Formula	Method	Remark	Volumetric mass density [g cm⁻³]
a-P–Mg–La–O (17.8 at.% P, 10.1 at.% Mg, 7 at.% La and 65.1 at.% O)	ML-r²SCAN+rVV10	a learned potential made the glass	3.6
amorphous Hf69Ta19Si12 oxide	ML-r²SCAN+rVV10	a learned potential made the glass	8.3